Estimated by a model fitted to DFT

TiN (100)/cubic CsPbBr3 (100) stack by estimated r²SCAN+rVV10 (remark: this method failed a lab check: work of separation) -> work of separation 0.71 J m⁻²
cubic NbN (100)/LiRhO2 (0001) stack by estimated r²SCAN+rVV10 (remark: this method failed a lab check: work of separation) -> work of separation 0.87 J m⁻²